Wherever a method is named below, the value is a machine-learned estimate of what it would give, not a calculation or measurement. Some random noise has been added.

In ML-estimated HSE06, the association energy (neutral defects, isolated defects minus complex) associated with Li on Ge's site next to interstitial N in rutile GeO2 (P42/mnm) is 3.8 eV.
Question: For substitutional chromium on the zinc site neighboring interstitial nitrogen in ZnTe, what is the complex binding energy (energy released on pairing) for neutral defects in ML-estimated HSE06? Answer: 3.7 eV.
Based on ML-estimated HSE06, the binding energy of the complex (neutral defects, energy cost of separating the pair) for Se on P's site next to Y on In's site in zinc-blende InP (F-43m) is estimated at about 0.7 eV.
Our ML-estimated HSE06 estimate of the binding energy (positive if they attract) (between neutral defects) for interstitial B next to interstitial N in rutile SnO2 (P42/mnm) is about 3.3 eV.
The association energy (neutral defects, energy cost of separating the pair) that ML-estimated HSE06 assigns to Mn on Si's site next to N on O's site in HfSiO4 (I41/amd) is 2.3 eV.
What does ML-estimated HSE06 give for the binding energy (cost of moving the two defects far apart, all species neutral) of a defect pair in MoSe₂ monolayer with a single Hf adatom next to the H-on-Se substitution? about 1.8 eV.
ML-estimated HSE06 puts the binding energy (positive if they attract) (between neutral defects) for a pair made of an aluminum vacancy and a lanthanum dopant on an aluminum site in wurtzite aluminum nitride (#186) at 0.5 eV.
Turning to the bismuth–chlorine complex ($\mathrm{Bi_{O}}$–$\mathrm{Cl_{O}}$) in rutile stannic oxide, the ML-estimated HSE06 binding energy (positive if they attract) (between neutral defects) amounts to about 0.28 eV.
With ML-estimated HSE06, the pair binding energy for neutral pair from neutral constituents (positive means attraction) for a vacancy of Y next to Mn on Y's site in cubic Y2O3 is 2.1 eV.
Method: ML-estimated HSE06; property: pair binding energy (isolated defects minus complex) for neutral pair from neutral constituents; structure: the Na_{i}–Br_{S} complex in tungstenite (tungsten disulfide) (P6_3/mmc); value: about 0.5 eV.
ML-estimated HSE06 E_bind for neutral defects (energy cost of separating the pair) for interstitial Co next to interstitial Ni in CaF2 (Fm-3m): 0.60 eV.
With the ML-estimated HSE06 functional, the complex binding energy (energy released on pairing) for neutral defects for a chlorine dopant on a fluorine site paired with an aluminum dopant on a calcium site in cubic CaF$_2$ (Fm-3m) works out to 1.1 eV.
Applied to a pair made of chromium incorporated on the titanium sublattice and copper at an interstitial site in anatase (titanium dioxide), ML-estimated HSE06 gives the association energy for neutral defects (positive if bound) as 2.5 eV.
